{"compound": "BaGa2Se4", "space_group": "Fddd", "system": "Ga_Ba", "method": "ML-r2SCAN with HSE06 band edges", "remark": "further charges may be stable", "transition level above valence band (0/-1) [eV]": 1.2}
{"compound": "Zn2GaO2N", "space_group": "Cmc21", "system": "Mn on Ga's site", "method": "ML-HSE06 hybrid DFT", "remark": "further charges may be stable", "transition level above valence band (0/-1) [eV]": 2.1}
{"compound": "MgO", "space_group": "Fm-3m", "system": "C on O's site", "method": "ML-HSE06 hybrid DFT", "remark": "further charges may be stable", "transition level above valence band (0/-1) [eV]": 3.7}
{"compound": "LaAuSe2", "space_group": "Pbcm", "system": "Se_Au", "method": "ML-HSE06 hybrid DFT", "remark": "further charges may be stable", "transition level above valence band (0/-1) [eV]": 0.9}
{"compound": "Tl2BeSiTe4", "space_group": "I-42m", "system": "Br_Te", "method": "ML-HSE06 hybrid DFT", "remark": "further charges may be stable", "transition level above valence band (0/-1) [eV]": 0.9}
{"compound": "ZrSiO4", "space_group": "I41/a", "system": "Al on Zr's site", "method": "ML-r2SCAN with HSE06 band edges", "remark": "further charges may be stable", "transition level above valence band (0/-1) [eV]": 1.2}
{"compound": "Cu2Ga2TeSe3", "space_group": "C2", "system": "Vac_Te", "method": "ML-r2SCAN with HSE06 band edges", "remark": "further charges may be stable", "transition level above valence band (0/-1) [eV]": 1.0}
{"compound": "Mg2Zn3SeS4", "space_group": "I-4m2", "system": "N_S", "method": "ML-r2SCAN with HSE06 band edges", "remark": "further charges may be stable", "transition level above valence band (0/-1) [eV]": 0.8}
{"compound": "Li2ScIO6", "space_group": "R3", "system": "Se_Sc", "method": "ML-HSE06 hybrid DFT", "remark": "further charges may be stable", "transition level above valence band (0/-1) [eV]": 3.4}
{"compound": "CaY2ZrO6", "space_group": "R3", "system": "P_O", "method": "ML-DD-RSH-CAM", "remark": "further charges may be stable", "transition level above valence band (0/-1) [eV]": 4.3}
{"compound": "Be2SnGeP4", "space_group": "I-4", "system": "C_P", "method": "ML-r2SCAN with HSE06 band edges", "remark": "further charges may be stable", "transition level above valence band (0/-1) [eV]": 0.0}
{"compound": "B2S3", "space_group": "Imm2", "system": "B_S", "method": "ML-r2SCAN+rVV10 with HSE06 band edges", "remark": "further charges may be stable", "transition level above valence band (0/-1) [eV]": 1.4}